Predictions of a model fitted to DFT:

Crystal, Method, Remark, Result
KDyS2(10-11) [R-3m]/MoS2(0001) [R3m] interface, ML-r2SCAN+rVV10 with HSE06 band edges, 4f levels left out, valence-band edge of KDyS2 above that of MoS2 0.0 eV
CdP2(100) [Pna2_1]/CuGaS2(110) [I-42d] interface, ML-r2SCAN+rVV10 with HSE06 band edges, -, valence-band edge of CdP2 above that of CuGaS2 0.1 eV
Pn-3m Cu2O(110) on P63mc AlN(11-20), ML-r2SCAN+rVV10 with HSE06 band edges, -, valence-band edge of Cu2O above that of AlN 1.3 eV
Mg2Sn(111) [Fm-3m]/NaCl(100) [Fm-3m] interface, ML-r2SCAN+rVV10 with HSE06 band edges, -, valence-band edge of Mg2Sn above that of NaCl 5.4 eV
CaF2(110) [Fm-3m]/La2SiO5(10-1) [P2_1/c] interface, ML-r2SCAN+rVV10 with HSE06 band edges, -, valence-band edge of CaF2 above that of La2SiO5 -2.8 eV
CaCN2(01-12) [R-3m]/CaF2(110) [Fm-3m] interface, ML-r2SCAN+rVV10 with HSE06 band edges, -, valence-band edge of CaCN2 above that of CaF2 4.3 eV
"YSF(10-10) [P6_3/mmc]/InP(110) [F-43m] interface, lattice match 2", ML-r2SCAN+rVV10 with HSE06 band edges, -, valence-band edge of YSF above that of InP -1.5 eV
Si(110) [Fd-3m]/CdCN2(11-20) [R-3m] interface, ML-r2SCAN+rVV10 with HSE06 band edges, -, valence-band edge of Si above that of CdCN2 1.7 eV
DyCl3(010) [Cmcm]/WSe2(0001) [P6_3/mmc] interface, ML-r2SCAN+rVV10 with HSE06 band edges, 4f levels left out, valence-band edge of DyCl3 above that of WSe2 -3.4 eV
Bi2Se3(0001) [R-3m]/ZnP2(001) [P4_32_12] interface, ML-r2SCAN+rVV10 with HSE06 band edges, -, valence-band edge of Bi2Se3 above that of ZnP2 -0.4 eV
GeTe(11-20) [R3m]/C(111) [Fd-3m] interface, ML-r2SCAN+rVV10 with HSE06 band edges, -, valence-band edge of GeTe above that of C 1.2 eV
GeSb2Te4(0001) [R-3m]/YVO4(100) [I4_1/amd] interface, ML-r2SCAN+rVV10 with HSE06 band edges, -, valence-band edge of GeSb2Te4 above that of YVO4 3.8 eV
RbErS2(10-11) [R-3m]/BaCl2(001) [Pnma] interface, ML-r2SCAN+rVV10 with HSE06 band edges, 4f levels left out, valence-band edge of RbErS2 above that of BaCl2 1.8 eV
"As2Te3(100) [C2/m]/SiC(111)B [F-43m] interface, lattice match 3", ML-r2SCAN+rVV10 with HSE06 band edges, -, valence-band edge of As2Te3 above that of SiC 1.1 eV
LiCl(100) [Fm-3m]/CaH2(011) [Pnma] interface, ML-r2SCAN+rVV10 with HSE06 band edges, -, valence-band edge of LiCl above that of CaH2 -2.0 eV
"Pnnm CaBr2(010) on Fd-3m MgAl2O4(100), fit 2", ML-r2SCAN+rVV10 with HSE06 band edges, -, valence-band edge of CaBr2 above that of MgAl2O4 1.6 eV
Pnma Zr3N4(100) on I-42d CuGaS2(110), ML-r2SCAN+rVV10 with HSE06 band edges, -, valence-band edge of Zr3N4 above that of CuGaS2 -0.6 eV
"AlF3(10-11) [R-3c]/Si(111) [Fd-3m] interface, lattice match 2", ML-r2SCAN+rVV10 with HSE06 band edges, -, valence-band edge of AlF3 above that of Si -6.9 eV
Pnma Sr2Sn(001) on P42/mnm SnO2(101), ML-r2SCAN+rVV10 with HSE06 band edges, -, valence-band edge of Sr2Sn above that of SnO2 3.3 eV
TmN(100) [Fm-3m]/Bi2MgO6(100) [P4_2/mnm] interface, ML-r2SCAN+rVV10 with HSE06 band edges, 4f levels left out, valence-band edge of TmN above that of Bi2MgO6 1.6 eV
CaMg2As2(0001) [P-3m1]/LiOH(001) [P4/nmm] interface, ML-r2SCAN+rVV10 with HSE06 band edges, -, valence-band edge of CaMg2As2 above that of LiOH 4.6 eV
NaInSe2(10-11) [R-3m]/Ba4Sb2O(101) [I4/mmm] interface, ML-r2SCAN+rVV10 with HSE06 band edges, -, valence-band edge of NaInSe2 above that of Ba4Sb2O -1.8 eV
I4/mmm Ca4As2O(001) on I-42d ZnSnSb2(100), ML-r2SCAN+rVV10 with HSE06 band edges, -, valence-band edge of Ca4As2O above that of ZnSnSb2 -0.8 eV
KBr(100) [Fm-3m]/La2O3(01-11) [P-3m1] interface, ML-r2SCAN+rVV10 with HSE06 band edges, -, valence-band edge of KBr above that of La2O3 -0.7 eV